Approximate values: calculated results with some random noise added.

With exchange and correlation described by approximate r²SCAN, the E(Al site, bulk Al0.25Ga0.75N) − E(main interface site) for the Si-on-Al or Si-on-Ga substitutional defect at the interface of Al0.25Ga0.75N on (0001) GaN (2.85×10¹⁴ per cm²) is about -0.05 eV.
With approximate HSE06 + SOC, the conduction band lineup (second layer measured from the first layer) for the In0.125Al0.25Ga0.625Sb/InAs0.75Sb0.25 heterojunction on GaSb(001) is about -0.9 eV.
For the valence band lineup (bottom layer measured from the top layer) for 1L-ScOBr/1L-MoSe2 (remark: this method failed a lab check: barrier for holes), the approximate r2SCAN+rVV10 with HSE06 band edges value is about 3.02 eV.
For the interface between crystalline TaZrN2 and a-ZrO2, with 2 O/nm² at the interface (remark: a learned potential made the glass), the rigid work of separation expected from approximate r²SCAN is about 4.08 J m⁻².
The approximate HSE functional places the metastable transition level ε(3+/2+) measured down from the CBM for a N_O center in hexagonal La2O3 (#164) (remark: the host may rearrange around N_O(+2); N_O(+3) may not be converged) at about 3.9 eV.
